| formula | space group | case | method | remark | result |
|---|---|---|---|---|---|
| VRuAs | F-43m, No. 216 | H in an interstitial position (H_{i}), at the chemical potential limit most favorable to the defect | ML-r²SCAN with HSE06 band edges | further charges may be stable | defect formation energy with EF halfway between the VBM and CBM 1.52 eV |
| (011) Tl2SiTe3 surface | Pnma, No. 62 | - | ML-r²SCAN | - | ionization energy 4.56 eV |
| TlIr(SO4)2 | C2/m, No. 12 | - | ML-HSE06 | - | predicted band gap 3.76 eV |
| film of crystalline MoZrC2 on amorphous Al2O3 | - | - | ML-r²SCAN | a learned potential made the glass | work of separation with slabs frozen at the interface geometry 1.31 J/m² |
| (012) PbAs surface | Pmma, No. 51 | - | ML-r²SCAN | - | E_vac − EF 4.20 eV |
| ScCo on Si(001), with segregated Hf | - | - | ML-r²SCAN | - | specific interfacial energy -0.18 J/m² |
| TaIr3 contact to AlGaAs2(110) | - | - | ML-r²SCAN | - | specific interfacial energy 1.20 J/m² |
| Os(0001) on a TiO2(101) (rutile type) substrate | - | - | ML-r²SCAN+rVV10 | this method failed a lab check | work of separation 1.67 J/m² |
| (001) CuNb3O8 surface | P2_1/c, No. 14 | - | an ML model of the study of adsorption in HSE06 (starting from r²SCAN's structures) | - | CO adsorption energy (HSE06) -0.92 eV |
| Mg11Zn24BeO36 | P1, No. 1 | - | ML-r²SCAN | - | average electron effective mass 0.31 mₑ |
| H impurity in W at T = 600 K | - | - | ML-r²SCAN | - | GB segregation free energy -1.42 eV |
| (20-1) Sc6AsO3 surface | P2_1/m, No. 11 | - | ML-r²SCAN | - | surface energy γ 1.10 J/m² |